Estimated by a model fitted to DFT

[estimated HSE06 hybrid DFT] 4H-SiC (space group P63mc), Sn on Si's site next to a vacancy of Si (remark: shallow levels aren't counted): (0/1−) acceptor level above the valence band = 1.31 eV